Crystal & Symmetry & Method & Predicted energy gap [eV] \\
\hline
LiTeO$_3$·2H$_2$O & P2$_1$2$_1$2$_1$, orthorhombic & ML-HSE & 4.73 \\